Machine-learning estimates, not calculations

orthorhombic CoGe₂(111)/D03 Fe₃Al(110) stack
functional: estimated r²SCAN+rVV10
work of separation: 3.11 J/m²

P42/mnm MoO2(001) on P4/nmm HfSiS(001)
functional: estimated r²SCAN+rVV10
work of separation: 1.66 J/m²